Estimated by a model fitted to DFT

3C-SiC, substitutional Co on the Si sublattice diffusing with a Si vacancy in charge state +2; estimated r2SCAN; activation energy for migration 5.35 eV